Estimates for ideal, clean interfaces

Au (111) in contact with BaF2 (111)
functional: ML-estimated r²SCAN+rVV10
remark: this method failed a lab check: a work of adhesion's change between two substrates
ideal work of separation: 0.46 J/m2

Cu (100)/RbAlF4 (100) junction
functional: ML-estimated r²SCAN+rVV10
remark: this method failed a lab check: work of separation
ideal work of separation: 0.36 J/m2

PdCoO2 (01-15)/hexagonal CdSe (11-20) junction
functional: ML-estimated r²SCAN+rVV10
remark: this method failed a lab check: work of separation
ideal work of separation: 1.33 J/m2

R-3m B13C2(0001) on Pm-3n V3Si(111)
functional: ML-estimated r²SCAN+rVV10
ideal work of separation: 4.46 J/m2